Machine-learning estimates, not calculations

At the ML-hybrid DFT (HSE06) level, the copper-beryllium pair (Cu_Ga–Beᵢ) in monoclinic Ga₂O₃ (remark: shallow levels aren't counted) shows a (2+/1+) level relative to the valence band maximum of 0.69 eV.
According to surrogate hybrid DFT (HSE06), the silicon-potassium pair (Si_N–Kᵢ) in GaN (remark: shallow levels aren't counted) has a (2+/1+) level relative to the valence band maximum of 0.76 eV.
According to estimated hybrid DFT (HSE06), Si on Zn's site next to Sn on In's site in InGaZnO4 (space group P2/m) (an ordered alloy) has a complex binding energy (Si_Zn•• + Sn_In• -> (Si_Zn–Sn_In)•••, > 0 is attractive) of -0.65 eV.
At the estimated hybrid DFT (HSE06) level, the nitrogen-tin pair (N_O–Sn_Hf) in m-HfO₂ shows a complex binding energy (N_O′ + Sn_Hf′′ -> (N_O–Sn_Hf)′′′, > 0 is attractive) of -0.6 eV.